Surrogate-model predictions for known or invented materials (not simulated directly):

| compound | method | remark | electron barrier [eV] |
|---|---|---|---|
| P-62m TaN(10-11) on P-3m1 AgScSe2(10-10) | ML-r2SCAN+rVV10 with HSE06 band edges | this method failed a lab check | 0.51 |
| Fd-3m ScNi2(100) on Pnma GeSe(001) | ML-r2SCAN+rVV10 with HSE06 band edges | this method failed a lab check | 0.78 |